Machine-learning estimates, not calculations

Co on Au moving with a neighbouring V_Au in Au (fcc) was studied in ML-estimated r2SCAN, where its hopping barrier for long-range diffusion equals 0.44 eV. Within surrogate r2SCAN, interstitial Pt atoms, q = 0 in WSe2 (space group P63/mmc) (bulk 2H) is found to have an energy barrier for diffusion (excluding formation) of 1.27 eV. Zr atom at an interstitial site carrying total charge +2 in C (diamond-cubic) was studied in ML-estimated r2SCAN, where its migration energy equals 2.82 eV. Interstitially diffusing O [0] in MoS2 (space group P63/mmc) (bulk 2H) was studied in estimated r2SCAN, where its migration barrier equals 1.42 eV.